Learned estimates of DFT results for known or invented materials (not calculations).

amorphous Si-Ta-O-N (cation ratio Si:Ta = 55:45, N/(N+O) = 0.24) | ML-r2SCAN (remark: a learned potential made the glass) | energy of formation: -2.38 eV/atom
O11Sn4V4 (space group P4/mmm, no. 123), (110) face | ML-r2SCAN | specific surface energy: 0.52 J/m2
GeO4W (space group Pna2_1, no. 33) | ML-r2SCAN | average electron effective mass: 2.06 mₑ
SrCuAs(0001) on top of SrSiO3(100), lattice match 2 | ML-r²SCAN+rVV10 (remark: this method failed a lab check) | work per unit area to separate the interface into two free surfaces: 1.14 J/m2
Cs2Se3Sn (space group P2_1/c, no. 14), temperature: 300 | ML-r²SCAN+rVV10 | direction-averaged phonon thermal conductivity of the isotopically pure crystal at room temperature from the Boltzmann transport equation with r2SCAN: 0.278 W/mK
amorphous Ge–Sb–Te–Se (6 at.% Ge, 15 at.% Sb, 32 at.% Te and 47 at.% Se) | ML-r²SCAN+rVV10 (remark: a learned potential made the glass) | volumetric mass density: 5.15 g/cm³
C2CoO6Sr (space group C2/c, no. 15), neutral missing O atom, O-rich growth conditions | ML-r²SCAN+U | formation energy: 4.70 eV
AgCuS(010)/CuGaS2(101) interface | ML-r²SCAN+rVV10 with HSE06 band edges | valence-band offset (AgCuS minus CuGaS2): 0.28 eV